Surrogate-model predictions for real and hypothetical materials

Crystal & Theory & Remark & Electron injection barrier [eV] \\
\hline
a-Sc0.9Ga0.1O1.5 gate dielectric on InAlAs2 & ML-r2SCAN with hybrid band edges & a learned potential made the glass; this method failed a lab check & 1.74 \\
a-Al0.8Ti0.2O1.6 gate dielectric on AlGaAs2 & ML-r2SCAN with hybrid band edges & a learned potential made the glass; this method failed a lab check & 0.83 \\
a-Lu2O3 gate dielectric on InGaSb2 & ML-r2SCAN with hybrid band edges & a learned potential made the glass; this method failed a lab check & 2.71 \\
a-Ga0.8Be0.2O1.4 gate dielectric on GaN & ML-r2SCAN with hybrid band edges & a learned potential made the glass; this method failed a lab check & 0.71 \\
amorphous Nb2O5 on InAlAs2 & ML-r2SCAN with hybrid band edges & a learned potential made the glass; this method failed a lab check & 0.29 \\
a-In2Zn2O5 gate dielectric on 1L-MoS2 & ML-r2SCAN with hybrid band edges & a learned potential made the glass; this method failed a lab check & -0.43 \\
amorphous TiO2 on 4H-SiC & ML-r2SCAN with hybrid band edges & a learned potential made the glass; this method failed a lab check & -0.44 \\
a-Sc0.9Hf0.1Se1.55 gate dielectric on 1L-MoTe2 & ML-r2SCAN with hybrid band edges & a learned potential made the glass; this method failed a lab check & 0.94 \\
a-Ge0.9Mg0.1O1.38N0.35 gate dielectric on 4H-SiC & ML-r2SCAN with hybrid band edges & a learned potential made the glass; this method failed a lab check & -0.25 \\
a-Al0.6Sr0.4O1.3 gate dielectric on 4H-SiC & ML-r2SCAN with hybrid band edges & a learned potential made the glass; this method failed a lab check & 0.70 \\
a-YLaO3 gate dielectric on 1L-MoS2 & ML-r2SCAN with hybrid band edges & a learned potential made the glass; this method failed a lab check & 3.66 \\
a-AlNdO3 gate dielectric on GaAs & ML-r2SCAN with hybrid band edges & a learned potential made the glass; this method failed a lab check; 4f levels left out & 2.14 \\
amorphous Ta0.7Si0.3O2.35 on InAlAs2 & ML-r2SCAN with hybrid band edges & a learned potential made the glass; this method failed a lab check & 1.07 \\
a-Hf0.7Zn0.3O1.7 gate dielectric on GaP & ML-r2SCAN with hybrid band edges & a learned potential made the glass; this method failed a lab check & 1.15 \\
a-Si0.6In0.4O1.8 gate dielectric on InP & ML-r2SCAN with hybrid band edges & a learned potential made the glass; this method failed a lab check & 1.41 \\
amorphous GaNO4 on 4H-SiC & ML-r2SCAN with hybrid band edges & a learned potential made the glass; this method failed a lab check & 1.06 \\